Estimates from a network trained on simulations for possibly hypothetical materials (not first-principles results):

ML-r²SCAN run on Sr₃Sm₂Se₅Te (P4/mmm, no. 123) finished: high-frequency dielectric constant = 5.92
ML-r²SCAN run on ZnIn₂SiP₄ (I4̄2m, no. 121) finished: high-frequency dielectric constant = 9.5
ML-r²SCAN+U+rVV10 and HSE06 run on C₁₀H₆HgN₄NiS₄ (P4₂/mmc, no. 131) finished: high-frequency dielectric constant = 3.49
ML-HSE run on Ba₃Sr₂Fe₅Cu₅O₁₅ (C2/m, no. 12) finished: high-frequency dielectric constant = 4.57
ML-r²SCAN run on Ac₂Ti₂W₃O₁₆ (P2₁/c, no. 14) finished: electronic contribution to the dielectric constant from r2SCAN = 4.60
ML-r²SCAN+U run on GaSc₃O₆ (R3, no. 146) finished: high-frequency dielectric constant = 4.27
ML-HSE run on Tl₇RhBr₃F₇ (C2/c, no. 15) finished: high-frequency dielectric constant = 4.07
ML-r²SCAN run on NaGaTi₂O₆ (C2/m, no. 12) finished: electronic contribution to the dielectric constant from r2SCAN = 3.95
ML-HSE run on InBiS₃ (P3̄1m, no. 162) finished: high-frequency dielectric constant = 8.6
ML-r²SCAN run on K4CdAsP (R3m) finished: electronic contribution to the dielectric constant from r2SCAN = 4.78
ML-r²SCAN run on KYO₂ (R3̄m, no. 166) finished: electronic contribution to the dielectric constant from r2SCAN = 3.34
ML-HSEsol run on MgAuInS₃ (R3m, no. 160) finished: high-frequency dielectric constant = 5.39
ML-HSE run on CaLi2S2 (P-31m) finished: high-frequency dielectric constant = 4.04
ML-r²SCAN run on Mn2Sc2O7 (Fd-3m) finished: high-frequency dielectric constant = 7.10
ML-HSE run on Zn₂BeS₃ (P2₁/m, no. 11) finished: high-frequency dielectric constant = 5.03
ML-r²SCAN run on Sn₂GeS₄ (P2₁/c, no. 14) finished: electronic contribution to the dielectric constant from r2SCAN = 7.54
ML-r²SCAN+U and HSE06 run on Lu₃Cu₈O₁₆ (P4̄, no. 81) finished: high-frequency dielectric constant = 7.26
ML-r²SCAN run on Sr₆Si₃GeSO₁₂ (Cm, no. 8) finished: electronic contribution to the dielectric constant from r2SCAN = 3.27
ML-r²SCAN run on V₂WO₈ (Cm, no. 8) finished: electronic contribution to the dielectric constant from r2SCAN = 5.57
ML-r²SCANh run on Sr₃Er₂O₅Cl₂ (P312, no. 149) finished: high-frequency dielectric constant = 3.16
ML-r²SCAN run on LiCaAs (F4̄3m, no. 216) finished: high-frequency dielectric constant = 6.40
ML-r²SCAN run on SrAl₄Te₅Se₂ (Cc, no. 9) finished: electronic contribution to the dielectric constant from r2SCAN = 5.99
ML-HSE run on KLi₃Al₄Cr₄Te₁₄ (Pc, no. 7) finished: high-frequency dielectric constant = 8.1
ML-HSE run on Ti₄Al₂SnSe₂O₁₉ (Pm, no. 6) finished: high-frequency dielectric constant = 4.09
ML-HSE run on BiSb₂₄As₇S₄₈ (Cm, no. 8) finished: high-frequency dielectric constant = 9.2
ML-r²SCAN run on Sc₆SeO₁₂ (R3̄, no. 148) finished: electronic contribution to the dielectric constant from r2SCAN = 4.49
ML-r²SCAN run on Ba₅Dy₂Ge₂O₁₂ (Pnma, no. 62) finished: high-frequency dielectric constant = 3.70
ML-HSE run on barium orthoarsenate (R3̄m, no. 166) finished: high-frequency dielectric constant = 3.18
ML-HSE run on CaTi2IrO8 (Cmmm) finished: high-frequency dielectric constant = 8.0
ML-HSE run on C₁₄H₁₀O₆Pu (C2/m, no. 12) finished: high-frequency dielectric constant = 3.11
ML-HSE run on Ba2Ag(SbO4)2 (C2/m) finished: high-frequency dielectric constant = 3.86
ML-r²SCAN run on BeZn2Si3As6 (R3m) finished: high-frequency dielectric constant = 11.7